Approximate values from a learned model:

With ML-r2SCAN meta-GGA, we obtain for the (100) surface of Ni2TiIn [Fm-3m] a work function of 4.39 eV.
With ML-r2SCAN meta-GGA, we obtain for the (023) surface of NaIr2Si2 [P-1] a work function of 4.21 eV.